Estimates, from a fitted model

For each compound: ML-estimated volume per atom V₀ [Å³]; ML-estimated melting point T_m [kelvin]; ML-estimated highest optical mode frequency [wavenumbers]; ML-estimated Debye temperature [K]; ML-estimated bulk modulus [GPa]
BiSn2Nb2: 22.1, 1381, 240, 238, 98
Gd3BO6: 13.13, 2237, 1100, 395, 147
Li2PdSe2O8: 13.60, 808, 910, 288, 27.4
NH7SrC3O2Br2: 12.89, 577, 3200, 251, 17.6
CuH2In3SN: 17.18, 777, 1600, 254, 45.4
CdEu2Sb2: 31.0, 1366, 160, 190, 41.1
Cs5CaH8N2F3: 19.72, 669, 2000, 179, 16.6
Y5Si6Fe4Cd5S12: 19.74, 1366, 470, 318, 71
Ir2Mn2Na2O17Sr6: 12.69, 1551, 760, 378, 110
MoBi14O24: 16.22, 1166, 730, 231, 59
Ga2GeCO7: 11.41, 1269, 1500, 479, 96
Se5N3Cl11: 26.1, 313, 1000, 143, 9.9
SrTa3AgO9: 12.79, 1817, 900, 377, 160
Si26H12F4SbO2S12: 19.48, 724, 1900, 298, 21.2
K2Sc6Ti5Sn2O14: 12.58, 1981, 620, 498, 140
ZnPbO3: 12.30, 1348, 590, 313, 155
Cs3Co8O6: 18.26, 1330, 570, 232, 46.7
Nb5RbO13: 14.24, 1666, 990, 402, 113
Te2H7O3Cl7: 17.56, 392, 2300, 184, 12.5
Sn2Se: 27.3, 770, 160, 189, 38.6
Cu2HoSr2RuO8: 12.41, 1652, 680, 422, 124
TlNb4KO12: 13.57, 1516, 910, 374, 110
NaO4RbS: 14.95, 1034, 1200, 343, 35.1
NaMgHMoO5 (P2_1/c, #14): 12.48, 1048, 1700, 424, 51
Hg0.75Cu0.25Cr2Se4: 21.8, 1270, 290, 208, 73
Sm0.94Nd0.06VO4: 14.08, 2023, 870, 404, 121
ZnK2O2: 17.80, 1115, 570, 309, 48.4
PdBr4: 28.5, 423, 280, 130, 14.6
MgSmSb (P-62m, #189): 26.3, 1738, 240, 281, 58
CdBaTeO: 26.7, 1402, 480, 186, 45.7
GeSCl3F3: 22.9, 298, 710, 163, 8.9
PtC4S6F6: 17.98, 432, 1500, 177, 11.4